| Compound | Symmetry | Method | Estimated electronic band gap [eV] |
|---|---|---|---|
| CuCoYGe<sub>2</sub> | No. 119 | ML-r2SCAN | 0.00 |
| AlNiPt<sub>4</sub> | No. 216 | ML-r2SCAN | 0.00 |